Compound	Symmetry	Case	Functional	Remark	Result
Sr3Ti(SO4)2(OH)6·3H2O	P6_3/mmc, no. 194	-	ML-r2SCAN+U	without LO-TO splitting	highest-frequency Γ mode without LO–TO splitting 3775 cm^-1
orthorhombic SrSn(010) with a hcp Os(10-10) overlayer	-	-	ML-r2SCAN+rVV10	this method failed a lab check	separation work 2.27 J/m²
amorphous Co86Zr14 oxide	-	-	ML-r2SCAN+rVV10	a learned potential made the glass	density 5.68 g/cc
largely disordered AlLu–a-ZrO2 interface	-	-	ML-DFT-r2SCAN	a learned potential made the glass	work of separation with slabs frozen at the interface geometry 4.20 J/m²
La6C2N	C2/m	(100) surface	ML-DFT-r2SCAN	-	work function φ 3.00 eV
Ta7(P2O7)8	P-1, no. 2	-	ML-DFT-HSE06	-	estimated E_gap 0.44 eV
CuS2 on O-terminated diamond(001)	-	-	ML-r2SCAN with HSE06 band edges	this method failed a lab check	n-type SBH 2.32 eV
Y0.81La0.19O1.5 glass	-	-	ML-DFT-r2SCAN	a learned potential made the glass	static dielectric constant 19.6
CaIn2O4	Pnma, no. 62	(100)-oriented surface	ML-r2SCAN+rVV10	-	surface energy σ 1.45 J/m²
ThV2O7	Pa-3, no. 205	antisite vanadium on the thorium sublattice, in the growth limit that most favours this defect	ML-r2SCAN with HSE06 band edges	further charges may be stable	formation energy with the Fermi level at midgap 1.54 eV
monolayer BiOCl on Ta(111)	-	-	ML-r2SCAN+rVV10	-	unrelaxed interfacial cleavage energy 0.93 J/m²
SrNi6Si4	P-6m2, no. 187	-	ML-DFT-r2SCAN	-	compression modulus 163 GPa
Al2O3-ZnO glass (40.8 mol% Al2O3, balance ZnO)	-	-	ML-r2SCAN+rVV10	a learned potential made the glass	Young modulus 119 GPa
SrAs2O4	C2	(100) surface, from the bulk band edges	ML-DFT-HSE06	-	IP 6.67 eV
Zr2CN	Fd-3m, no. 227	-	ML-DFT-r2SCAN	-	E_f -1.54 eV/atom
Zr3W(PO4)6	R3	-	ML-DFT-r2SCAN	-	valence-band hole effective mass 18.2 m₀